Calculated results with some random noise added

| Crystal | Space group | Case | Functional | Remark | Result |
|---|---|---|---|---|---|
| polar orthorhombic HfO2 | Pca21 | nearest-neighbour configuration of substitutional F on the O site and the Hf vacancy | approximate HSE06 | F_O–v_Hf can rearrange into a lower defect | thermodynamic -1/-3 level above the valence band 1.52 eV |
| Hf0.5Zr0.5O2 in hafnia's polar orthorhombic form, with Hf and Zr in alternate (001) planes | - | Al_Zr-W_Hf pair | approximate HSE06 | - | transition level for +1/0 relative to the VBM 3.52 eV |
| wurtzite GaN | - | S on the N sublattice as a nearest neighbour of the Li-on-Ga substitution | approximate HSE06 | - | energy of the 0/-1 transition above the valence band top 1.01 eV |